Approximate values from a learned model for possibly hypothetical materials

## Ca3Ni4Ga7 [#12]
ML-r2SCAN results
incompressibility: 85 GPa